Estimated by a model fitted to DFT

Q: What does ML-r2SCAN+rVV10 give for R-3m RbLaO2(10-14) on P-3m1 AgScSe2(10-14)?
A: The ideal work of separation (W$_{sep}$) is 1.04 J/m².

Task: estimate the ML-r2SCAN+rVV10 result for Cmcm VB(010) on I41md NbAs(103).
Answer: ideal work of separation (W$_{sep}$) 3.7 J/m²

Q: What does ML-r2SCAN+rVV10 give for cubic Ar(111) grown on rhombohedral CdCl$_2$(0001)?
A: The ideal work of separation (W$_{sep}$) is 0.14 J/m².

Task: estimate the ML-r2SCAN+rVV10 result for NaTl-type LiGa(111) grown on β-BaO$_2$H$_2$(001) (remark: this method failed a lab check: work of separation).
Answer: ideal work of separation (W$_{sep}$) 0.94 J/m²

Q: What does ML-r2SCAN+rVV10 give for triclinic Te$_3$SeO$_8$(001) grown on orthorhombic LiC(101)?
A: The ideal work of separation (W$_{sep}$) is 0.4 J/m².

Task: estimate the ML-r2SCAN+rVV10 result for hexagonal Nb$_3$Te$_4$(10-10) grown on trigonal ZrTe$_2$(0001).
Answer: ideal work of separation (W$_{sep}$) 0.81 J/m²

Task: estimate the ML-r2SCAN+rVV10 result for I4/mmm Ba2ZrO4(001) on F-43m CdS(100).
Answer: ideal work of separation (W$_{sep}$) 0.93 J/m²

Q: What does ML-r2SCAN+rVV10 give for bcc W(100) grown on cubic YP(100)?
A: The ideal work of separation (W$_{sep}$) is 2.77 J/m².

Task: estimate the ML-r2SCAN+rVV10 result for AlB2-type YbSi$_2$(11-20) grown on rhombohedral PdCoO$_2$(01-15).
Answer: ideal work of separation (W$_{sep}$) 3.11 J/m²

Task: estimate the ML-r2SCAN+rVV10 result for cubic LaRu$_2$(100) grown on hexagonal MgTe(11-20) (remark: this method failed a lab check: work of separation).
Answer: ideal work of separation (W$_{sep}$) 1.49 J/m²

Q: What does ML-r2SCAN+rVV10 give for Co(0001) on top of Cu$_2$O(111) (cuprite structure) (remark: this method failed a lab check: a work of adhesion's change between two substrates)?
A: The separation work is 2.32 J/m².

Q: What does ML-r2SCAN+rVV10 give for Fm-3m ZrB12(110) on Pm-3n W(100)?
A: The ideal work of separation (W$_{sep}$) is 5.22 J/m².

Task: estimate the ML-r2SCAN+rVV10 result for rhombohedral Bi(0001) grown on hexagonal TaSi$_2$(10-10).
Answer: ideal work of separation (W$_{sep}$) 1.13 J/m²

Q: What does ML-r2SCAN+rVV10 give for Cmcm Nb2B3(111) on R-3m Bi(0001)?
A: The ideal work of separation (W$_{sep}$) is 1.4 J/m².

Q: What does ML-r2SCAN+rVV10 give for wurtz-stannite Cu$_2$CdSiS$_4$(010) grown on rhombohedral Sb$_2$Te$_2$Se(0001)?
A: The ideal work of separation (W$_{sep}$) is 0.28 J/m².

Task: estimate the ML-r2SCAN+rVV10 result for tetragonal FePd(001) grown on tetragonal CoPt(100).
Answer: ideal work of separation (W$_{sep}$) 5.39 J/m²

Task: estimate the ML-r2SCAN+rVV10 result for cementite-type Cr$_3$C(001) grown on cubic BaO(100) (remark: this method failed a lab check: work of separation).
Answer: ideal work of separation (W$_{sep}$) 1.53 J/m²

Q: What does ML-r2SCAN+rVV10 give for rock-salt GdSb(100) grown on bcc Li(110)?
A: The ideal work of separation (W$_{sep}$) is 1.52 J/m².

Q: What does ML-r2SCAN+rVV10 give for hexagonal Zr$_5$Si$_3$(10-10) grown on fcc Au(110)?
A: The ideal work of separation (W$_{sep}$) is 3.75 J/m².

Q: What does ML-r2SCAN+rVV10 give for orthorhombic PdSi(101) grown on perovskite Ti$_3$AlC(100)?
A: The ideal work of separation (W$_{sep}$) is 3.11 J/m².

Task: estimate the ML-r2SCAN+rVV10 result for tetragonal CuAl$_2$(211) grown on bcc Nb(110).
Answer: ideal work of separation (W$_{sep}$) 3.73 J/m²

Q: What does ML-r2SCAN+rVV10 give for δ-NbN(100) grown on orthorhombic BaAg$_2$(011)?
A: The ideal work of separation (W$_{sep}$) is 1.07 J/m².

Task: estimate the ML-r2SCAN+rVV10 result for cubic YPt$_3$(111) grown on β-Mo$_2$N(001).
Answer: ideal work of separation (W$_{sep}$) 3.3 J/m²

Q: What does ML-r2SCAN+rVV10 give for NiAl(110) on GeO2(110) (rutile structure) (remark: this method failed a lab check: a work of adhesion's change between two substrates)?
A: The separation work is 1.43 J/m².

Q: What does ML-r2SCAN+rVV10 give for P21/m PbTi3O7(001) on F-43m ZnS(111)A?
A: The ideal work of separation (W$_{sep}$) is 0.87 J/m².

Task: estimate the ML-r2SCAN+rVV10 result for Fm-3m Cu(100) on P4/nmm BaHfN2(001) (remark: this method failed a lab check: work of separation).
Answer: ideal work of separation (W$_{sep}$) 0.97 J/m²

Task: estimate the ML-r2SCAN+rVV10 result for trigonal HfTe$_2$(0001) grown on bcc Li(100).
Answer: ideal work of separation (W$_{sep}$) 1.28 J/m²

Task: estimate the ML-r2SCAN+rVV10 result for TiSi$_2$(010) (Cmcm) grown on cubic AlP(110) (remark: this method failed a lab check: work of separation).
Answer: ideal work of separation (W$_{sep}$) 1.78 J/m²

Task: estimate the ML-r2SCAN+rVV10 result for orthorhombic Zr$_2$Se(010) grown on hexagonal Zn(0001).
Answer: ideal work of separation (W$_{sep}$) 2.13 J/m²

Task: estimate the ML-r2SCAN+rVV10 result for half-Heusler YPtSb(100) grown on cubic CaO(100).
Answer: ideal work of separation (W$_{sep}$) 0.81 J/m²

Task: estimate the ML-r2SCAN+rVV10 result for Al(001) on top of Sc$_2$Si$_2$O$_7$(110) (thortveitite structure) (remark: this method failed a lab check: a work of adhesion's change between two substrates).
Answer: separation work 0.65 J/m²

Q: What does ML-r2SCAN+rVV10 give for Fm-3m TaC(100) on Pm-3m LaAlO3(110) (remark: this method failed a lab check: work of separation)?
A: The ideal work of separation (W$_{sep}$) is 1.55 J/m².